Surrogate-model predictions

With ML-predicted r²SCAN+rVV10, we obtain for NbAs (101) [I4<sub>1</sub>md] on a SrO<sub>2</sub> (001) [I4/mmm] substrate (remark: this method failed a lab check: work of separation) an interfacial work of separation of 1.85 J/m².

With ML-predicted r²SCAN+rVV10, we obtain for P63mc GaN(10-10) on P-3m1 BaMg2P2(10-11) an interfacial work of separation of 1.06 J/m².

With ML-predicted r²SCAN+rVV10, we obtain for Cmcm CaAg(010) on C2/m AlNbO4(110) (remark: this method failed a lab check: work of separation) an interfacial work of separation of 1.36 J/m².

With ML-predicted r²SCAN+rVV10, we obtain for Pm-3n Mo3Si(110) on P63/mmc Re(0001) an interfacial work of separation of 5.1 J/m².

With ML-predicted r²SCAN+rVV10, we obtain for I4/m Ti5Se4(110) on I41/amd MoB(001) an interfacial work of separation of 1.67 J/m².

With ML-predicted r²SCAN+rVV10, we obtain for AlPO<sub>4</sub> (0001) [P3<sub>1</sub>21] on a PdF<sub>4</sub> (100) [Fdd2] substrate an interfacial work of separation of 1.25 J/m².

With ML-predicted r²SCAN+rVV10, we obtain for NbTe<sub>2</sub> (10-1) [C2/m] on a Nb<sub>3</sub>B<sub>4</sub> (001) [Immm] substrate an interfacial work of separation of 1.94 J/m².

Calculations on Ti<sub>5</sub>Si<sub>3</sub> (10-11) [P6<sub>3</sub>/mcm] on a ScGe (010) [Cmcm] substrate with ML-predicted r²SCAN+rVV10 yield an interfacial work of separation of 2.7 J/m².

Calculations on RhSi (110) (FeSi structure) with a Ta (110) overlayer with ML-predicted r²SCAN+rVV10 (remark: this method has passed no lab check, and failed one on pairs that react) yield an interfacial work of separation of 4.2 J/m².

With ML-predicted r²SCAN+rVV10, we obtain for MgGeAs<sub>2</sub> (001) [I-42d] on a SrMg<sub>2</sub>Bi<sub>2</sub> (0001) [P-3m1] substrate an interfacial work of separation of 0.89 J/m².

Calculations on TmIn<sub>3</sub> (100) [Pm-3m] on a BaS (100) [Fm-3m] substrate with ML-predicted r²SCAN+rVV10 (remark: this method failed a lab check: work of separation) yield an interfacial work of separation of 1.06 J/m².

Calculations on FePt (101) [P4/mmm] on a Na<sub>3</sub>Sb (10-10) [P6<sub>3</sub>/mmc] substrate with ML-predicted r²SCAN+rVV10 (remark: this method failed a lab check: work of separation) yield an interfacial work of separation of 1.12 J/m².

Calculations on LiGa (111) [Fd-3m] on a Ba<sub>3</sub>V<sub>2</sub>O<sub>8</sub> (0001) [R-3m] substrate with ML-predicted r²SCAN+rVV10 (remark: this method failed a lab check: work of separation) yield an interfacial work of separation of 0.88 J/m².

With ML-predicted r²SCAN+rVV10, we obtain for Pm-3m YPt3(111) on Pmmn TaNi3(001) an interfacial work of separation of 3.95 J/m².

Calculations on Cu (111) [Fm-3m] on a Sc<sub>3</sub>InN (110) [Pm-3m] substrate with ML-predicted r²SCAN+rVV10 yield an interfacial work of separation of 2.27 J/m².

With ML-predicted r²SCAN+rVV10, we obtain for Zr<sub>5</sub>Si<sub>3</sub> (0001) [P6<sub>3</sub>/mcm] on a CaF<sub>2</sub> (111) [Fm-3m] substrate (remark: this method failed a lab check: work of separation) an interfacial work of separation of 0.88 J/m².

Calculations on Ti<sub>2</sub>GaC (0001) [P6<sub>3</sub>/mmc] on a GeAsSe (001) [Pnna] substrate with ML-predicted r²SCAN+rVV10 (remark: this method failed a lab check: work of separation) yield an interfacial work of separation of 2.67 J/m².

With ML-predicted r²SCAN+rVV10, we obtain for LaNi<sub>2</sub> (100) [Fd-3m] on a Nb<sub>3</sub>Au (100) [Pm-3n] substrate an interfacial work of separation of 3.89 J/m².

With ML-predicted r²SCAN+rVV10, we obtain for YPd<sub>3</sub> (100) [Pm-3m] on an Ir<sub>2</sub>Si (001) [Pnma] substrate an interfacial work of separation of 3.73 J/m².

With ML-predicted r²SCAN+rVV10, we obtain for Na(110) on Mo2C(111) (ζ-Fe2N structure) (remark: this method has passed no lab check, and failed one on pairs that react) an interfacial work of separation of 1.43 J/m².

Calculations on Fm-3m Ag(110) on R-3m AgScO2(0001) with ML-predicted r²SCAN+rVV10 (remark: this method failed a lab check: work of separation) yield an interfacial work of separation of 1.71 J/m².

Calculations on AgCd<sub>2</sub>GaS<sub>4</sub> (010) [Pmn2<sub>1</sub>] on a CaO (100) [Fm-3m] substrate with ML-predicted r²SCAN+rVV10 yield an interfacial work of separation of 0.63 J/m².

With ML-predicted r²SCAN+rVV10, we obtain for TiN (100) [Fm-3m] on a TiRe (110) [Pm-3m] substrate an interfacial work of separation of 3.02 J/m².

Calculations on P-31c Ti6O(0001) on R-3m Bi(0001) with ML-predicted r²SCAN+rVV10 yield an interfacial work of separation of 1.83 J/m².

Calculations on MoB<sub>2</sub> (10-14) [R-3m] on a LaRu<sub>2</sub> (100) [Fd-3m] substrate with ML-predicted r²SCAN+rVV10 yield an interfacial work of separation of 3.62 J/m².

Calculations on NbSi<sub>2</sub> (0001) [P6<sub>2</sub>22] on a ZrMo<sub>2</sub> (111) [Fd-3m] substrate with ML-predicted r²SCAN+rVV10 yield an interfacial work of separation of 4.87 J/m².

With ML-predicted r²SCAN+rVV10, we obtain for Si (110) [Fd-3m] on a BaTiO<sub>3</sub> (100) [P4mm] substrate an interfacial work of separation of 1.48 J/m².

Calculations on P6/mmm YGa2(11-20) on Pnma IrSi(011) with ML-predicted r²SCAN+rVV10 yield an interfacial work of separation of 2.61 J/m².

Calculations on Cu<sub>3</sub>Al (001) [Pmmn] on a C (111) [Fd-3m] substrate with ML-predicted r²SCAN+rVV10 (remark: this method failed a lab check: work of separation) yield an interfacial work of separation of 4.37 J/m².

With ML-predicted r²SCAN+rVV10, we obtain for BiVO<sub>4</sub> (010) [C2/c] on a MgTe<sub>2</sub> (100) [Pa-3] substrate an interfacial work of separation of 0.86 J/m².

Calculations on Ti<sub>2</sub>AlN (0001) [P6<sub>3</sub>/mmc] on a CuBr (111)A [F-43m] substrate with ML-predicted r²SCAN+rVV10 (remark: this method failed a lab check: work of separation) yield an interfacial work of separation of 2.46 J/m².

With ML-predicted r²SCAN+rVV10, we obtain for Ti<sub>3</sub>O (10-10) [P-31c] on a RbAlF<sub>4</sub> (100) [P4/mbm] substrate (remark: this method failed a lab check: work of separation) an interfacial work of separation of 0.93 J/m².